According to ML-r²SCAN shifted to the HSE06 gap, monoclinic Mg5Te3Se2 (Cm) has a predicted optical absorption onset relative to E_g of 0.21 eV.